Within ML-r2SCAN with HSE06's shift, a-Al<sub>2</sub>O<sub>3</sub>-B<sub>2</sub>O<sub>3</sub> (molar ratio 52:48) (remark: a learned potential made the glass; this method failed a lab check) is found to have a predicted Tauc gap of 6.7 eV.
a-Si<sub>0.61</sub>Ba<sub>0.14</sub>Al<sub>0.13</sub>B<sub>0.12</sub>O<sub>1.26</sub>N<sub>0.32</sub> was studied in ML-r2SCAN with HSE06's shift (remark: a learned potential made the glass; this method failed a lab check), where its predicted Tauc gap equals 5.6 eV.
a-Si<sub>0.65</sub>Zr<sub>0.19</sub>Mg<sub>0.16</sub>O<sub>0.13</sub>N<sub>1.14</sub> was studied in ML-r2SCAN with HSE06's shift (remark: a learned potential made the glass; this method failed a lab check), where its predicted Tauc gap equals 3.5 eV.
a-Te<sub>38</sub>Ga<sub>35</sub>Se<sub>27</sub> was studied in ML-r2SCAN with HSE06's shift (remark: a learned potential made the glass; this method failed a lab check), where its predicted Tauc gap equals 1.1 eV.
a-Al<sub>2</sub>O<sub>3</sub>-ZrO<sub>2</sub> (molar ratio 70.9:29.1) was studied in ML-r2SCAN with HSE06's shift (remark: a learned potential made the glass; this method failed a lab check), where its predicted Tauc gap equals 5.6 eV.
a-S<sub>41</sub>Ge<sub>36</sub>Te<sub>18</sub>Si<sub>5</sub> was studied in ML-r2SCAN with HSE06's shift (remark: a learned potential made the glass; this method failed a lab check), where its predicted Tauc gap equals 1.0 eV.
a-Te<sub>42</sub>Sn<sub>41</sub>Ga<sub>17</sub> was studied in ML-r2SCAN with HSE06's shift (remark: a learned potential made the glass; this method failed a lab check), where its predicted Tauc gap equals 0.4 eV.
a-Al<sub>2</sub>O<sub>3</sub>-TiO<sub>2</sub>-SiO<sub>2</sub>-P<sub>2</sub>O<sub>5</sub> (molar ratio 24.7:36.4:33.8:5.2) was studied in ML-r2SCAN with HSE06's shift (remark: a learned potential made the glass; this method failed a lab check), where its predicted Tauc gap equals 4.5 eV.
amorphous Si97Co3 oxynitride with 8% N was studied in ML-r2SCAN with HSE06's shift (remark: a learned potential made the glass; this method failed a lab check), where its predicted Tauc gap equals 5.8 eV.
a-B<sub>2</sub>O<sub>3</sub>-ZrO<sub>2</sub>-SiO<sub>2</sub> (molar ratio 52.7:24.4:22.9) was studied in ML-r2SCAN with HSE06's shift (remark: a learned potential made the glass; this method failed a lab check), where its predicted Tauc gap equals 6.1 eV.
a-La<sub>2</sub>O<sub>3</sub>-Ta<sub>2</sub>O<sub>5</sub>-ZnO (molar ratio 66.7:18.5:14.8) was studied in ML-r2SCAN with HSE06's shift (remark: a learned potential made the glass; this method failed a lab check), where its predicted Tauc gap equals 5.0 eV.
a-S<sub>46</sub>As<sub>33</sub>W<sub>21</sub> was studied in ML-r2SCAN with HSE06's shift (remark: a learned potential made the glass; this method failed a lab check), where its predicted Tauc gap equals 1.7 eV.
a-Si<sub>0.72</sub>B<sub>0.19</sub>Zr<sub>0.09</sub>O<sub>1.58</sub>N<sub>0.22</sub> was studied in ML-r2SCAN with HSE06's shift (remark: a learned potential made the glass; this method failed a lab check), where its predicted Tauc gap equals 5.2 eV.
amorphous As31Se46Te23 was studied in ML-r2SCAN with HSE06's shift (remark: a learned potential made the glass; this method failed a lab check), where its predicted Tauc gap equals 1.1 eV.
Within ML-r2SCAN with HSE06's shift, a-Ge<sub>0.62</sub>P<sub>0.38</sub>O<sub>1.54</sub>N<sub>0.43</sub> (remark: a learned potential made the glass; this method failed a lab check) is found to have a predicted Tauc gap of 4.4 eV.
amorphous Si96B4 oxynitride with 18% N was studied in ML-r2SCAN with HSE06's shift (remark: a learned potential made the glass; this method failed a lab check), where its predicted Tauc gap equals 5.9 eV.